Rough figures, taken from calculations and perturbed at random

m-hafnia, Zr_Hf-Lu_Hf complex
functional: approximate DFT-HSE06
ε(0/−) − Ev: 0.74 eV

corundum (aluminum oxide), Si_Al-C_O complex
functional: approximate DFT-HSE06
Eb for C_O^{2-} + Si_Al^{-} -> (C_O–Si_Al)^{3-} (energy released on pairing): 1.48 eV

β-silicon nitride, Ti_Si-Mg_Si complex
functional: approximate DFT-HSE06
Eb for Mg_Si^{-} + Ti_Si^{0} -> (Mg_Si–Ti_Si)^{-} (energy released on pairing): 0.17 eV

4H-silicon carbide in P63mc, F_C-As_Si complex
functional: approximate DFT-HSE06
remark: at or just beyond a band edge in HSE06
Ec − ε(3+/2+): 3.57 eV

diamond cubic Si in Fd-3m, Sb on Si's site next to Sb on Si's site
functional: approximate DFT-HSE06
Eb for Sb_Si^{+} + Sb_Si^{+} -> (Sb_Si–Sb_Si)^{2+} (energy released on pairing): -0.59 eV

ordered Hf0.5Zr0.5O2 in Pc, La_Zr-Ga_Hf complex, ordered alloy phase
functional: approximate DFT-HSE06
remark: the host may rearrange around Ga_Hf–La_Zr(0)
ε(0/2−) − Ev: 1.69 eV

quartz (silica) in P3221, H_i-Ga_Si complex
functional: approximate DFT-HSE06
Eb for Ga_Si^{0} + H_i^{+} -> (Ga_Si–H_i)^{+} (energy released on pairing): 1.1 eV

Ga2O3 in C2/m, As migration by the interstitial mechanism, β-phase, charge +5
functional: approximate DFT-r2SCAN
remark: r2SCAN's barrier changed by +0.31 eV from the smaller supercell to the larger, so it may not be converged in the cell's size; In r2SCAN a form with the displaced host atom further from the guest, or the host further rearranged, lies up to 0.4 eV below the lowest compact form
migration barrier along [0 0 1]: 1.37 eV